# ML estimates for possibly hypothetical materials (not calculations)

Compound & Space group & System & Functional & Result \\
\hline
sodium iodide (100) [Fm-3m]/calcium metaantimonate (10-11) [P-31m] junction & - & - & ML-r2SCAN+rVV10 with HSE06 band edges & conduction-band offset (film minus the substrate) 1.91 eV \\
tetragonal Al$_{3}$Zr$_{12}$Ca & #123 & - & ML-DFT-r2SCAN & absorption cross section per unit volume of a small sphere in water from 700 to 1350 nm 4.18 μm²/μm³ \\
hexagonal Ce$_{3}$SGa$_{3}$Ge$_{2}$ & #189 & - & ML-DFT-r2SCAN & mean imaginary part of the interband dielectric function from 800 to 2500 nm 29.2 \\
triclinic SrCaFeAs$_{2}$O$_{8}$ & #2 & - & ML-r2SCAN+U and HSE06 & wavenumber of the highest-lying longitudinal polar phonon 903 1/cm \\
tetragonal SnIr$_{4}$Sc$_{5}$ & #123 & - & ML-DFT-r2SCAN & ω$_{p}$,min 3.15 eV \\
monoclinic SnTiSc$_{2}$Y$_{6}$N$_{7}$ & #12 & - & ML-DFT-r2SCAN & imaginary part of the dielectric constant at a wavelength of 633 nm 7.3 \\
triclinic SnNa$_{2}$AsO$_{4}$ & #1 & - & ML-DFT-r2SCAN & hole-polaron binding energy E$_{b}$ 228 meV \\
orthorhombic Tl$_{4}$BrCl$_{3}$ & #47 & - & ML-r2SCAN+rVV10 shifted to the HSE06 gap & direct absorption coefficient at 589 nm 0.0 per μm \\
monoclinic Be$_{4}$YKCl$_{5}$F$_{7}$ & #12 & - & ML-DFT-r2SCAN & Fröhlich coupling constant α for electrons 7.5 \\
rhombohedral Co$_{2}$ScYO$_{6}$ & #146 & - & ML-DFT-r2SCAN & piezoelectric coefficient d$_{33}$ maximized over crystal orientation 4.2 pC/N \\
tetragonal disodium tetrasulfide (NaS$_{2}$) & #122 & - & ML-r2SCAN+rVV10 shifted to the HSE06 gap & n$_{⊥c}$ (λ = 589 nm) 2.23 \\
BaMoF6 & R-3 & - & ML-r2SCAN+U shifted to the HSE06 gap & energy at which direct absorption first reaches 1 per micrometre 4.81 eV \\
orthorhombic trifluorophosphine sulfide (PSF$_{3}$) & #63 & - & ML-r2SCAN+rVV10 shifted to the HSE06 gap & direct absorption coefficient at 589 nm 0.0 per μm \\
rhombohedral Al$_{2}$Ca$_{4}$Ge & #166 & - & ML-DFT-r2SCAN & DOS at E$_{F}$ 0.414 per eV per atom \\
cubic GaAuCuZn & #216 & - & ML-DFT-r2SCAN & ε″ (interband, 5 eV) 4.67 \\
MgTe2VO6 & P1 & at 300 K & ML-r2SCAN+U & median lifetime of heat-carrying phonons 16.1 ps \\